Calculated results with some random noise added

approximate HSE06 run on 4H-SiC in P63mc, Al on Si's site next to interstitial H finished: binding energy (positive if they attract) (Al_Si(-1) + H_i(+1) → Al_Si–H_i(0)) = 1.42 eV
approximate HSE06 run on monoclinic hafnium oxide in P21/c, S on the O site neighboring W on the Hf site (remark: a level of S_O–W_Hf may be missing) finished: binding energy (positive if they attract) (S_O(0) + W_Hf(-1) → S_O–W_Hf(-1)) = 1.19 eV